compound; symmetry; system; theory; remark; result
indium fluoride; R-3c, No. 167; Sn dopant on an In site, at the chemical potential limit most favorable to the defect; ML-r²SCAN with HSE06 band edges; further charges may be stable; formation energy with Fermi level in mid gap -1.7 eV
Ti2NbCo5PtRh(010) surface; Ama2, No. 40; -; ML-r²SCAN; -; surface energy 2.4 J/m²
Ag21Sn3TePd2W3(101) surface; Fddd, No. 70; -; ML-r²SCAN; -; adsorption energy of H by r2SCAN -0.5 eV
RuONCl3; Cmcm, No. 63; -; ML-r²SCAN; -; mean electron effective mass 4 electron masses